# Learned estimates of DFT results for known or invented materials

We ran ML-DFT (r2SCAN) on Lu2YSiC in Cmcm and found that its free-carrier plasma frequency is 2.66 eV.

When Ni6Pt24PbBi in No. 8 is calculated with ML-DFT (r2SCAN), the free-carrier plasma frequency is 2.99 eV.

When Ba15Mg3Ag2Pd10 in No. 205 is calculated with ML-DFT (r2SCAN), the free-carrier plasma frequency is 1.64 eV.

When Ba2Ag5Al5 in No. 47 is calculated with ML-DFT (r2SCAN), the free-carrier plasma frequency is 4.45 eV.

We ran ML-DFT (r2SCAN) on La2Y2Ag6Sn8SO in No. 115 and found that its free-carrier plasma frequency is 3.52 eV.

When CdAlO2 in No. 47 is calculated with ML-r²SCAN+U, the free-carrier plasma frequency is 4.50 eV.

We ran ML-DFT (r2SCAN) on TiFe5Co6 in P-1 and found that its free-carrier plasma frequency is 4.58 eV.

We ran ML-DFT (r2SCAN) on KMg2SbP in No. 51 and found that its free-carrier plasma frequency is 3.09 eV.

When LaZrTa2WN3 in No. 139 is calculated with ML-r²SCAN, from the Fermi surface, the ⟨ωp⟩ is 4.24 eV.

When Ba3In2Sn2 in No. 12 is calculated with ML-DFT (r2SCAN), the free-carrier plasma frequency is 2.26 eV.

When NbFeCoIn in F-43m is calculated with ML-DFT (r2SCAN), the free-carrier plasma frequency is 3.05 eV.

When SrPdAl11 in No. 12 is calculated with ML-DFT (r2SCAN), the free-carrier plasma frequency is 6.19 eV.

When Co5Pt3B in No. 63 is calculated with ML-DFT (r2SCAN), the free-carrier plasma frequency is 4.03 eV.

When Cs3Na2LaF9 in No. 164 is calculated with ML-r²SCAN+U, the free-carrier plasma frequency is 0.27 eV.

When Fe3CoCu3Pd9 in No. 35 is calculated with ML-DFT (r2SCAN), the free-carrier plasma frequency is 4.86 eV.

We ran an ML model of the bands' velocities (r²SCAN, with PBEsol's spin-orbit correction) on V8Zn5Rh35 in No. 42 and found that its r2SCAN plasma frequency is 3.27 eV.

When ZrTa3Ni8 in No. 156 is calculated with ML-DFT (r2SCAN), the free-carrier plasma frequency is 2.37 eV.

When Mg5Zn7Ag2Rh7 in No. 63 is calculated with ML-DFT (r2SCAN), the free-carrier plasma frequency is 3.94 eV.

We ran ML-DFT (r2SCAN) on SmZnGe2 in No. 63 and found that its free-carrier plasma frequency is 4.65 eV.

We ran ML-DFT (r2SCAN) on MgIn4Ni16Pd3 in No. 216 and found that its free-carrier plasma frequency is 3.43 eV.

When La24MnCu8Pt7 in No. 8 is calculated with ML-DFT (r2SCAN), the free-carrier plasma frequency is 1.59 eV.

When Ca3Zn3Ni8 in No. 71 is calculated with ML-DFT (r2SCAN), the free-carrier plasma frequency is 3.29 eV.

We ran ML-r²SCAN+rVV10 on BaIr3Pt in No. 148 and found that its free-carrier plasma frequency is 2.82 eV.

We ran ML-DFT (r2SCAN) on Zr3MnRu4 in Pmmm and found that its free-carrier plasma frequency is 4.12 eV.

We ran ML-DFT (r2SCAN) on Ge5ZnSn3 in No. 146 and found that its free-carrier plasma frequency is 1.78 eV.

We ran ML-DFT (r2SCAN) on K3PtIn in P-3m1 and found that its free-carrier plasma frequency is 3.05 eV.

When Al7Zn3Co2Pd6 in No. 71 is calculated with ML-DFT (r2SCAN), the free-carrier plasma frequency is 4.59 eV.

When FePtSb4 in No. 10 is calculated with ML-DFT (r2SCAN), the free-carrier plasma frequency is 2.77 eV.

When Sc2MgPd4Rh3 in No. 115 is calculated with ML-DFT (r2SCAN), the free-carrier plasma frequency is 3.85 eV.

When SrCo2Al9 in No. 191 is calculated with ML-DFT (r2SCAN), the free-carrier plasma frequency is 3.40 eV.

We ran ML-DFT (r2SCAN) on Hf3C in No. 167 and found that its free-carrier plasma frequency is 3.10 eV.

We ran ML-DFT (r2SCAN) on Y3Ni8Al3 in No. 12 and found that its free-carrier plasma frequency is 2.98 eV.